Surrogate-model predictions

| formula | functional | remark | interfacial work of separation [J m-2] |
|---|---|---|---|
| film of trigonal SrMg₂Bi₂(101̄1) on hexagonal BN(0001) | ML-r²SCAN+rVV10 | - | 0.29 |
| film of hexagonal Ti₂GaC(0001) on hexagonal Ta₂AlC(0001) | ML-r²SCAN+rVV10 | - | 5.7 |
| film of antifluorite Be₂C(111) on orthorhombic Sr₂PdO₃(001) | ML-r²SCAN+rVV10 | - | 1.18 |
| film of L12 ScRh₃(110) on tetragonal Ba₂ZrO₄(001) | ML-r²SCAN+rVV10 | this method failed a lab check: work of separation | 1.21 |
| film of rock-salt NdTe(100) on fcc Pt(111) | ML-r²SCAN+rVV10 | - | 2.81 |
| film of hexagonal WC(101̄1) on hexagonal CdSe(112̄0) | ML-r²SCAN+rVV10 | this method failed a lab check: work of separation | 1.88 |
| film of cubic LuMg(100) on tetragonal ZrS(001) | ML-r²SCAN+rVV10 | - | 1.9 |
| film of cubic CeO₂(110) on chalcopyrite CaGeN₂(110) | ML-r²SCAN+rVV10 | - | 1.79 |
| film of cubic ScAl₃(100) on tetragonal Bi₂O₂Se(103) | ML-r²SCAN+rVV10 | this method failed a lab check: work of separation | 2.03 |
| Al(111) on a Nb₂C(0001) substrate | ML-r²SCAN+rVV10 | this method has passed no lab check, and failed one on pairs that react | 3.94 |
| film of rhombohedral RbTmS₂(101̄4) on trigonal CaI₂(0001) | ML-r²SCAN+rVV10 | - | 0.23 |
| Fm-3m YP(100) on Pmc21 InGaN2(010) [wurtzite (10-10)] | ML-r²SCAN+rVV10 | this method failed a lab check: work of separation | 1.35 |
| film of ZrSi2-type HfGe₂(010) on tetragonal CuGaSe₂(110) | ML-r²SCAN+rVV10 | this method failed a lab check: work of separation | 1.49 |
| film of bcc W(110) on delafossite PtCoO₂(011̄2) | ML-r²SCAN+rVV10 | - | 3.96 |
| film of hexagonal ZrB₂(101̄1) on cubic KCl(100) | ML-r²SCAN+rVV10 | this method failed a lab check: work of separation | 0.45 |
| Fd-3m HfW2(111) on P63/mmc C(0001) | ML-r²SCAN+rVV10 | - | 1.58 |
| film of cubic LuNiSb(100) on orthorhombic YCuS₂(100) | ML-r²SCAN+rVV10 | - | 1.23 |
| La(001) on Y-ended YB2(0001) (aluminium diboride structure) | ML-r²SCAN+rVV10 | this method has passed no lab check, and failed one on pairs that react | 1.6 |
| F-43m GaAs(110) on R-3m NaRhO2(0001) | ML-r²SCAN+rVV10 | - | 0.58 |
| film of L12 VIr₃(111) on orthorhombic Ag₃Sn(100) | ML-r²SCAN+rVV10 | - | 2.83 |
| I4/mcm Hf2Si(211) on I4/mmm TiAl3(101) | ML-r²SCAN+rVV10 | - | 3.37 |
| film of tetragonal Ta₂Si(101) on hexagonal TaB₂(0001) | ML-r²SCAN+rVV10 | - | 4.68 |
| film of fcc Au(111) on half-Heusler YNiSb(110) | ML-r²SCAN+rVV10 | this method failed a lab check: work of separation | 2.21 |
| film of CrB-type NiB(010) on rhombohedral La₄Ti₃O₁₂(011̄2) | ML-r²SCAN+rVV10 | this method failed a lab check: work of separation | 0.89 |
| film of trigonal CaI₂(0001) on monoclinic BiO₂(100) | ML-r²SCAN+rVV10 | - | 0.17 |
| film of fcc Au(110) on rocksaline MgMoN₂(0001) | ML-r²SCAN+rVV10 | this method failed a lab check: work of separation | 2.37 |
| film of orthorhombic Sc₂S₃(001) on PuBr3-type DyCl₃(001) | ML-r²SCAN+rVV10 | - | 0.32 |
| film of hexagonal BaAg₅(101̄0) on tetragonal ZrS(001) | ML-r²SCAN+rVV10 | - | 0.87 |
| F-43m GaP(110) on Fd-3m CoAl2O4(100) | ML-r²SCAN+rVV10 | - | 2.05 |
| film of D03 Fe₃Al(110) on tetragonal CuAl₂(211) | ML-r²SCAN+rVV10 | - | 3.43 |
| Pm-3m Ba3SnO(110) on P4/nmm PrSF(001) | ML-r²SCAN+rVV10 | this method failed a lab check: work of separation | 0.67 |
| Pm-3m CsCl(110) on Pnma Nd2S3(101) | ML-r²SCAN+rVV10 | - | 0.52 |